{"formula": "cubic AlAs(110)/RaZrN2(11-20) (R-3m) stack", "xc": "ML-r2SCAN+rVV10", "remark": "this method failed a lab check", "work of separation W_sep [J/m^2]": 1.17}
{"formula": "cubic Cr4HgS8", "sg": "Pa-3", "xc": "ML-HSE", "estimated energy band gap [eV]": 0.00}